Al₄Cu₄Sr₃Ba₃O₁₀ [R3], temperature: 300 by ML-DFT (r2SCAN) => lattice contribution to the thermal conductivity at 300 K (directional average, single isotope per element, r2SCAN + BTE) 1.10 W m⁻¹ K⁻¹
Ti₃Ca₄O₁₀ [I4/mmm] by ML-DFT (r2SCAN) => lattice contribution to the thermal conductivity at 300 K (directional average, single isotope per element, r2SCAN + BTE) 3.22 W m⁻¹ K⁻¹
nickel metaphosphate [Pbcn], for T = 300 K by ML-r2SCAN+U => κ_lat without phonon-isotope scattering 6.3 W m⁻¹ K⁻¹
Tl2SrSe2 [R-3m], temperature: 300 by ML-r2SCAN+rVV10 => lattice contribution to the thermal conductivity at 300 K (directional average, single isotope per element, r2SCAN + BTE) 1.21 W m⁻¹ K⁻¹
Al2GeTe [I-42d], at 300 K by ML-r2SCAN+rVV10 => κ_lat without phonon-isotope scattering 24.2 W m⁻¹ K⁻¹
V₂Mg₂Lu₄SrO₁₄ [Pmn2₁], for T = 300 K by ML-DFT (r2SCAN) => κ_lat without phonon-isotope scattering 2.04 W m⁻¹ K⁻¹
BaBiMnTlO6 [R3], at 300 K by ML-r2SCAN+U => κ_lat without phonon-isotope scattering 2.20 W m⁻¹ K⁻¹
Al5P3Se3 [Pmm2], at 300 K by ML-DFT (r2SCAN) => κ_lat without phonon-isotope scattering 16.7 W m⁻¹ K⁻¹
MgKH₂F [P4/mmm], for T = 300 K by ML-r2SCAN+U => κ_lat without phonon-isotope scattering 9.0 W m⁻¹ K⁻¹
NpAuFrTe₃ [Cmcm], temperature: 300 by ML-r2SCAN+rVV10 => lattice contribution to the thermal conductivity at 300 K (directional average, single isotope per element, r2SCAN + BTE) 1.00 W m⁻¹ K⁻¹
YRuF7 [P21], at 300 K by ML-DFT (r2SCAN) => κ_lat without phonon-isotope scattering 1.61 W m⁻¹ K⁻¹
ThGaRbBr₆ [P3̄1c], for T = 300 K by ML-r2SCAN+rVV10 => κ_lat without phonon-isotope scattering 0.33 W m⁻¹ K⁻¹
BaSr₂V₂O₈ [P1], for T = 300 K by ML-DFT (r2SCAN) => κ_lat without phonon-isotope scattering 1.21 W m⁻¹ K⁻¹
Sn7ZrO16 [P1], at 300 K by ML-DFT (r2SCAN) => κ_lat without phonon-isotope scattering 19.2 W m⁻¹ K⁻¹
SrBaBr₄O₁₂ [P4₂22], for T = 300 K by ML-DFT (r2SCAN) => κ_lat without phonon-isotope scattering 0.91 W m⁻¹ K⁻¹
PbLi₂GeS₄ [I4̄2m], temperature: 300 by ML-r2SCAN+rVV10 => lattice contribution to the thermal conductivity at 300 K (directional average, single isotope per element, r2SCAN + BTE) 0.91 W m⁻¹ K⁻¹
Be₂CuBS₄ [I4̄2m], temperature: 300 by ML-DFT (r2SCAN) => lattice contribution to the thermal conductivity at 300 K (directional average, single isotope per element, r2SCAN + BTE) 23.5 W m⁻¹ K⁻¹
Zn₃SrO₄ [P6̄2c], temperature: 300 by ML-DFT (r2SCAN) => lattice contribution to the thermal conductivity at 300 K (directional average, single isotope per element, r2SCAN + BTE) 4.3 W m⁻¹ K⁻¹
Y2PdTe3 [Pnma] by ML-DFT (r2SCAN) => lattice contribution to the thermal conductivity at 300 K (directional average, single isotope per element, r2SCAN + BTE) 0.73 W m⁻¹ K⁻¹
VSnSr₂O₆ [P2₁/c], for T = 300 K by ML-r2SCAN+U => κ_lat without phonon-isotope scattering 4.0 W m⁻¹ K⁻¹
HfAlCN [Pca2₁], temperature: 300 by ML-DFT (r2SCAN) => lattice contribution to the thermal conductivity at 300 K (directional average, single isotope per element, r2SCAN + BTE) 43 W m⁻¹ K⁻¹
Au₃TlSe₂ [Cm], for T = 300 K by ML-r2SCAN+rVV10 => κ_lat without phonon-isotope scattering 0.50 W m⁻¹ K⁻¹
Sr₆Rb₄Fr₂As₃I₉ [C2/m] by ML-r2SCAN+rVV10 => lattice contribution to the thermal conductivity at 300 K (directional average, single isotope per element, r2SCAN + BTE) 0.47 W m⁻¹ K⁻¹
TaBi₇O₁₆ [P1̄], for T = 300 K by ML-DFT (r2SCAN) => κ_lat without phonon-isotope scattering 1.59 W m⁻¹ K⁻¹